the Al0.5Ga0.5As0.5625Sb0.4375/In0.875Al0.0625Ga0.0625As heterojunction on a (001) GaAs substrate was studied in ML-HSE06 with spin–orbit coupling (remark: this method failed a lab check), where its conduction band offset ΔEc (positive if lower in Al0.5Ga0.5As0.5625Sb0.4375) equals -0.8 eV.
Within ML-HSE06 with spin–orbit coupling, MgS/In0.5625Ga0.4375P on AlAs0.25P0.75(001) (remark: this method failed a lab check) is found to have a conduction band offset ΔEc (positive if lower in MgS) of -0.4 eV.